Q: What does an ML model of the study of adsorption in HSE06 (starting from r²SCAN's structures) give for the (0001) surface plane of MgZn2P2 (P-3m1)?
A: The adsorption energy of O by HSE06 is 1.34 eV.

Q: What does ML-r²SCAN+U give for Fe2HfO5 (P3)?
A: The mean electron effective mass is 14.2 m_e.

Q: What does ML-r²SCAN+rVV10 give for Mg6IrBi2 (Immm)?
A: The estimated band gap is 0.00 eV.

Q: What does ML-DFT (r2SCAN) give for Sc3TiIn2AuN4 (R3m)?
A: The shear modulus is 68 GPa.

Task: estimate the ML-r²SCAN+rVV10 result for a film of Pd(111) on rock salt-type KCl(001) (remark: this method failed a lab check).
Answer: work of separation 0.56 J/m²

Q: What does ML-r²SCAN+rVV10 give for bilayer Pd5CrI2 (remark: this method failed a lab check)?
A: The work of separation is 0.386 J/m².

Q: What does ML-r²SCAN+rVV10 with HSE06 band edges give for the PtO2(010) (Pnnm)/Au2O3(010) (Fdd2) heterointerface, coincidence cell 3?
A: The valence offset (film less substrate) is 0.17 eV.

Task: estimate the ML-DFT (r2SCAN) result for Pd3Ta on amorphous Al2O3 (remark: a learned potential made the glass; this method failed a lab check).
Answer: effective work function 4.54 eV